Output of a DFT surrogate for real and hypothetical materials

crystal, functional, remark, predicted Tauc optical gap [eV]
amorphous Zn oxynitride with 25% N, ML-r2SCAN with HSE06's shift, a learned potential made the glass; this method failed a lab check, 1.91
melt-quenched amorphous (Ge0.46Ti0.34Te0.2)O2, ML-r2SCAN with HSE06's shift, a learned potential made the glass; this method failed a lab check, 4.13
melt-quenched amorphous hafnium silicon magnesium oxide (Hf0.48Si0.28Mg0.24O1.76), ML-r2SCAN with HSE06's shift, a learned potential made the glass; this method failed a lab check, 5.86
"melt-quenched amorphous S-Se-Ge-Ga (25 at.% Se, 10 at.% Ge and 9 at.% Ga, balance S)", ML-r2SCAN with HSE06's shift, a learned potential made the glass; this method failed a lab check, 1.84
79.4SnO2-14.8WO3-5.8Ga2O3 glass (mol%), ML-r2SCAN with HSE06's shift, a learned potential made the glass; this method failed a lab check, 3.07
"melt-quenched amorphous S-Si-Ag (37 at.% Si and 10 at.% Ag, balance S)", ML-r2SCAN with HSE06's shift, a learned potential made the glass; this method failed a lab check, 2.29
melt-quenched amorphous zirconium niobium titanium oxide (Zr0.5Nb0.32Ti0.18O2.16), ML-r2SCAN with HSE06's shift, a learned potential made the glass; this method failed a lab check, 4.27
amorphous Zn71W17Ge12 oxide, ML-r2SCAN with HSE06's shift, a learned potential made the glass; this method failed a lab check, 3.63
melt-quenched amorphous magnesium zirconium oxide (Mg0.74Zr0.26O1.26), ML-r2SCAN with HSE06's shift, a learned potential made the glass; this method failed a lab check, 5.15
melt-quenched amorphous Si25.6Mg8.5B4.7O50.2N11, ML-r2SCAN with HSE06's shift, a learned potential made the glass; this method failed a lab check, 5.83
melt-quenched amorphous tin hafnium zirconium indium oxide (Sn0.43Hf0.3Zr0.21In0.06O1.97), ML-r2SCAN with HSE06's shift, a learned potential made the glass; this method failed a lab check, 3.78
melt-quenched amorphous Si31Mg7.8O44.1N17.1, ML-r2SCAN with HSE06's shift, a learned potential made the glass; this method failed a lab check, 5.55